ML estimates:

When KGaAl₄O₂N₄(001) surface (I-4m2) is calculated with ML-r2SCAN, the ionization potential is 1.33 eV.
When AuLaSeS (I2₁2₁2₁) is calculated with ML-HSE06, the estimated band gap is 1.81 eV.
When melt-quenched amorphous Hf₂₈.₂Sr₄.₆La₂.₅O₆₄.₇ is calculated with ML-r²SCAN+rVV10 (remark: a learned potential made the glass), the Young's modulus is 124 GPa.
When the F-43m CuI(110)/P-3m1 BaMg₂P₂(10-11) heterointerface is calculated with ML-r²SCAN+rVV10 with HSE06 band edges, the valence offset (film less substrate) is -0.25 eV.
When Zn₃InO (C2/c) is calculated with ML-HSE06, the estimated band gap is 0.00 eV.
When WRu₂Be(100) surface (Fm-3m) is calculated with ML-r2SCAN, the work function is 3.95 eV.
We ran ML-r2SCAN on Ba₄MgTa₄Zn₂O₁₇ (Pc) (remark: without LO-TO splitting) and found that its top optical phonon is 852 cm⁻¹.
When Li₃InV₂O₈ (C2/m) is calculated with ML-r2SCAN, the electronic permittivity by r2SCAN is 3.71.
When a Se-on-Cd antisite defect in CdBeSe₂ (Pmn2₁) is calculated with ML-HSE06 (remark: further charges may be stable), the transition level above valence band (+1/0) is 0.40 eV.
When AgZnAsS₄ (I-4) is calculated with ML-r2SCAN, the mean electron mass is 0.88 electron masses.
We ran an ML model of a dielectric-dependent hybrid + SOC on the junction between KTa₀.₇₅Nb₀.₂₅O₃ and PbSnO₃, strained to NdScO₃ (001) (remark: this method failed a lab check) and found that its electron barrier from the first layer into the second is 0.20 eV.
We ran ML-r²SCAN with HSE06 band edges on a vacant Na site in NaY(SO₄)₂ (C2/m) (remark: further charges may be stable) and found that its transition level above valence band (+1/0) is 0.54 eV.
We ran ML-HSE06 on the (110) surface of HfSe2 (Fd-3m) (from the bulk band edges) and found that its ionization potential is 5.97 eV.
When the junction between In₀.₆₂₅Ga₀.₃₇₅Sb and In₀.₈₇₅Al₀.₁₂₅P, strained to InP (110) is calculated with ML-HSE06 + SOC (remark: this method failed a lab check), the hole barrier from the first layer into the second is 1.59 eV.
We ran ML-r²SCAN+rVV10 on melt-quenched amorphous GaGeP (atomic ratio Ga:Ge:P = 25:40:35) (remark: a learned potential made the glass) and found that its density is 4.62 g/cm³.
When RuAl(110) in contact with Ti-terminated PbTiO₃(100) is calculated with ML-r²SCAN+rVV10 (remark: this method failed a lab check), the work of separation is 1.73 J/m².